Compound  Symmetry  Functional  Remark  Result
Ca₄As₂O(001) (I4/mmm) with a Ti₃AlN(110) (Pm-3m) overlayer  -  ML-r²SCAN+rVV10 with HSE06 band edges  this method failed a lab check  electron barrier 0.22 eV
C₉H₁₂BrNO₃S  P-1, triclinic  ML-HSE06  -  predicted band gap 4.82 eV